Machine-learning estimates, not calculations

1. W(110) (Im3̄m)/monoclinic ScTaO₄(111̄) stack: surrogate r²SCAN+rVV10 (remark: this method failed a lab check: work of separation) work of separation 1.86 J/m²